Estimates, from a fitted model

Columns: ML-estimated Youngs modulus [gigapascals]; ML-estimated mean atomic volume [Å³/atom]; ML-estimated formation enthalpy [eV/atom]; ML-estimated Debye temperature [K]
Y2.88Gd0.12Co | 52 26.5 -0.15 215
Ni₄Sb₁₁.₄₈Sn₀.₅₂ | 112 22.7 -0.17 256
H₆Li₆P₄Ru | 51 12.33 -0.52 401
Al₃Ru₂ | 275 13.65 -0.72 529
Ga₆Sb | 72 22.1 -0.05 241
MnGe2 | 151 15.04 -0.07 390
Hf2AlC0.35N0.65 | 264 15.73 -1.0 414
HfNbTaTiZrN₅ (Fm3̄m) | 415 10.97 -1.6 549
TmRhAs₄ | 139 19.08 -0.74 312
In₁.₉₇Zn₀.₀₃O₃ | 171 12.85 -1.9 418
Bi₀.₄As₁.₆Se₃ | 39.4 25.4 -0.16 185
YbIn₅Ni | 85 22.2 -0.37 212
SbBrO | 36.8 22.5 -1.1 173
Ni₄Sb₁₀.₈Sn₁.₂ (Im3̄) | 108 22.5 -0.19 248
Hf₀.₉Zr₀.₁C₀.₉₆₇ | 439 12.81 -1.1 570
Ag₀.₉₉Li₀.₀₁Te | 27.9 25.5 -0.10 135